Estimated by a model fitted to DFT

| Formula | Space group | System | Functional | Hopping barrier for long-range diffusion [eV] |
|---|---|---|---|---|
| HfO2 | P21/c | P migration by the interstitial mechanism, monoclinic, charge +3 | ML-r2SCAN | 2.48 |